Machine-learning estimates, not calculations

| Compound | Case | Theory | Remark | Transition level below conduction band (+1/0) [eV] |
|---|---|---|---|---|
| B1 MgO | Be_Mg-N_i | ML-HSE06 hybrid DFT | shallow levels aren't counted | 3.84 |